Compound & Space group & Method & Bandgap (r2SCAN, SOC included) [eV] \\
\hline
BaSbO(GaO4) & P-1 & ML-r2SCAN+SOC & 2.77 \\
K3Sr2ZnF9 & Cm & ML-r2SCAN+SOC & 5.58 \\
lithium scandium indium chloride (LiScIn2Cl6) & Fm-3m & ML-r2SCAN+SOC & 3.35 \\
C17H16O2Se & Fddd & ML-r2SCAN+SOC & 2.85 \\
Ge16H18Cl2Sr2OZn & P-1 & ML-r2SCAN+SOC & 1.66 \\
radium platinum oxide (Ra2Pt3O8) & Cm & ML-r2SCAN+SOC & 1.17 \\
Ca2LaGaS5 & Cmc21 & ML-r2SCAN+SOC & 2.14 \\
sodium cerium neptunium nitride (Na3Ce2NpN6) & C2/m & ML-r2SCAN+SOC & 0.79 \\
C15F23NO & Immm & ML-r2SCAN+SOC & 4.22 \\
ZnAlSbSe & R3m & ML-r2SCAN+SOC & 0.72 \\
cesium rubidium gold phosphide (CsRbAuP) & P21/m & ML-r2SCAN+SOC & 0.93 \\
Cs2Pb(NO3)2Cl2 & I41/amd & ML-r2SCAN+SOC & 2.44 \\
BaCa2P2O8 & R-3m & ML-r2SCAN+SOC & 6.04 \\
Sr2Pd(OH)8 & P21/c & ML-r2SCAN+SOC & 2.55 \\
C9H10AsNSe4 & P-1 & ML-r2SCAN+SOC & 1.43 \\
strontium indate (SrIn2O4) & Fd-3m & ML-r2SCAN+SOC & 2.36 \\
Ra3CaSn2O6 & P-3m1 & ML-r2SCAN+SOC & 2.12 \\
cadmium indium protactinium oxide (Cd2InPaO6) & R3 & ML-r2SCAN+SOC & 2.62 \\
FrIBr2Cl & I4/mmm & ML-r2SCAN+SOC & 1.54 \\
sodium bismuth tin chloride (NaBiSn2Cl8) & P2/m & ML-r2SCAN+SOC & 1.96 \\
ZrNiGe & F-43m & ML-r2SCAN+SOC & 0.75 \\
calcium palladium arsenide (Ca3PdAs2) & Pnma & ML-r2SCAN+SOC & 0.26 \\
BaInAsO & P63mc & ML-r2SCAN+SOC & 1.26 \\
calcium hafnium gold oxide (Ca2Hf4Au2O11) & I4/mcm & ML-r2SCAN+SOC & 2.26 \\
C4H6CuS6 & P21/c & ML-r2SCAN+SOC & 1.16 \\
C11H8AgN3O3W & P-1 & ML-r2SCAN+SOC & 2.16 \\
CsHfSe2F & P21/m & ML-r2SCAN+SOC & 1.76 \\
GeH3F & P21/c & ML-r2SCAN+SOC & 5.66 \\
V2Cu3B3O11 & C2/c & ML-r2SCAN+SOC & 0.56 \\
SrPtP2O7 & Pnma & ML-r2SCAN+SOC & 1.21 \\
C16H18Cl2Br2OZn & P-1 & ML-r2SCAN+SOC & 3.62 \\
FrRb2BS3 & Cc & ML-r2SCAN+SOC & 2.91 \\